# ML estimates for materials that may not exist (not calculations)

SmPaO4 (Fd-3m, No. 227), (111) facet, from the bulk band edges by ML-HSE (remark: 4f levels left out) → VBM depth below vacuum 7.07 eV
In4C (Pmma), (100) surface by ML-r²SCAN → energy of hydrogen adsorption with the regularized-restored SCAN (r²SCAN) functional 0.22 eV
Mn2InCoPd3 (P63/mcm, No. 193), paired Pd-on-Co and Co-on-Pd antisites, charge: 0 by ML-r²SCAN → site-exchange energy for two neighboring atoms 0.14 eV
CuGaTe2 (I-42d), Ba on Ga's site, in the growth that favours it most by ML-r2SCAN+rVV10 with HSE06 band edges (remark: further charges may be stable) → E_form (E_F at midgap) 2.32 eV
ZnSi2 (R-3m), Si migration by the interstitial mechanism, path: the easiest by ML-r2SCAN on a learned potential's paths → migration barrier 0.29 eV
Y8RhCu2 (C2/m) by ML-r²SCAN → shear elastic modulus 24.9 GPa
monolayer phosphorene on Bi(0001) by ML-r2SCAN+rVV10 → ideal work of separation (unrelaxed) 0.36 J/m^2
ordered CdTe0.8S0.2 (R3m, No. 160), Cd monovacancy (V_{Cd}), at the chemical potential limit most favorable to the defect by ML-r2SCAN with HSE06 band edges (remark: further charges may be stable) → E_form (E_F at midgap) 1.21 eV
Cs2SnH6 (Fm-3m, No. 225) by ML-r²SCAN → estimated E_gap 2.15 eV
Nb2Fe3O12 (Pbcn, No. 60), (100) facet by ML-RPBE → ΔE_N (RPBE) 2.07 eV
Hf4ZrGa (C2/m), (010) surface by ML-r²SCAN → vacuum work function 3.94 eV
BiCoTeO6 (P-31c), (0001) surface by ML-r²SCAN → VBM depth below vacuum 5.02 eV
Ca4Sc8In8AsIr (P-31c, No. 163) by ML-r²SCAN → estimated E_gap 0.00 eV
crystalline Nb3W on amorphous HfO2 by ML-r²SCAN (remark: a learned potential made the glass; this method failed a lab check) → eWF 3.80 eV
BaSrTiS4 (P21/m, No. 11), Ti monovacancy (V_{Ti}), at the chemical potential limit most favorable to the defect by ML-r2SCAN+rVV10 with HSE06 band edges (remark: further charges may be stable) → E_form (E_F at midgap) 1.61 eV
strontium metasilicate (SrSiO3) (P21/c, No. 14), (012) facet, from the bulk band edges by ML-r²SCAN → VBM depth below vacuum 6.35 eV